All values below are estimates from a machine-learned model of what the named method would give, not calculations or measurements. Some random noise has been added.

What does ML-r2SCAN give for the dopant segregation energy of TiGe2 on Si(111) with a single Hf interstitial at the interface (remark: an idealized interface)? -2.5 eV.
For Ge with one Hf atom in an interstitial position sitting right next to the Ta-on-Ge substitution (remark: all defects neutral), the pairwise binding energy expected from ML-HSE06 is about 1.4 eV.
For the stepwise interstitial binding energy for Si (Fd-3m) containing one Ni atom in an interstitial position attached to a complex of one vacancy and three C on adjoining lattice sites (remark: all defects neutral), the ML-HSE06 value is 2.4 eV.
Q: What is the ML-r2SCAN relaxed work of adhesion for the Ag(001)/Sr-ended SrHfO3(010) (orthorhombic perovskite structure) stack with B impurities at 1.1e15 cm⁻² between the layers (remark: not checked against measurements)? A: 1.17 J/m2.
For a system consisting of one Co atom in place of a host Ge atom directly beside an interstitial Pt atom in SiGe, ordered as zinc blende (the real alloy is random), the ML-HSE06 neutral-pair binding energy is 1.7 eV.
This section concerns the 1NN complex of the Bi_Ge substitutional defect with N on the Ge sublattice in Ge (remark: all defects neutral), whose pairwise binding energy in ML-HSE06 is 1.79 eV.
Entry for the Mg-on-La substitution and C occupying one O site side by side in rhombohedral LaAlO3: ML-HSE06 neutral complex binding energy = 0.4 eV.
When MgB2(10-11) (aluminium diboride structure) covered first with an amount of Cl equivalent to 0.86 ML and then with In(101) (remark: this method has passed no lab check, and failed one on pairs that react) is treated with ML-r2SCAN+rVV10, the film-substrate work of separation (including relaxation, with the impurity remaining on the surface where it is more stable) is 0.5 J/m².
ML-r2SCAN | the B_i defect at the interface between ZrCr2 (relaxed from COD 1524738) and Si(001) (remark: an idealized interface) | best-site segregation energy (interface minus semiconductor interior) | -4.1 eV
This section concerns substitutional Te on the Ge site at the boundary between Ge(001) and a film of C49-TiSi2 (remark: an idealized interface), whose bulk-to-interface segregation energy in ML-r2SCAN is about -2.9 eV.
Result for the dopant-decorated vacancy B2Mg2V in silicon (remark: all defects neutral), ML-HSE06 level, total vacancy-dopant binding energy: 4.02 eV.
If ML-HSE06 is used for the nearest-neighbour configuration of the Mn_i defect and interstitial Mo in GaN (P63mc) (remark: all defects neutral), the resulting binding energy is about 1.8 eV.
Property: work of adhesion (energy per area to part the interface into relaxed surfaces, leaving the impurity where the energy is lower); system: the Mg(0001)/baddeleyite-type HfO2(-111) interface after the addition of a sheet density of 9.2e14 H atoms per cm² (remark: not checked against measurements); ML-r2SCAN value: 1.1 J/m².
At the ML-r2SCAN level, the segregation energy (minimum dopant energy over interface sites minus its energy within the semiconductor) for P substituting for Si at the TaSn2/Si(001) interface (remark: an idealized interface) is -1.5 eV.
